{"compound": "NbB(010) with a Pb(001) overlayer", "method": "ML-r2SCAN+rVV10", "remark": "this method failed a lab check", "work of separation W_sep [J m-2]": 2.48}
{"compound": "Sr2NBr(10-14) (R-3m) on a MoTe2(0001) (P63/mmc) substrate, fit 2", "method": "ML-r2SCAN+rVV10 with HSE06 band edges", "valence band discontinuity ΔEv (positive if higher in the film) [eV]": 0.31}
{"compound": "Si2N2O(110) with a Ga(010) overlayer", "method": "ML-r2SCAN+rVV10 with HSE06 band edges", "ΦBn [eV]": 4.02}
{"compound": "amorphous Al35Mg33Zn32 oxide", "method": "ML-r2SCAN+rVV10", "remark": "a learned potential made the glass", "E_form [eV per atom]": -2.62}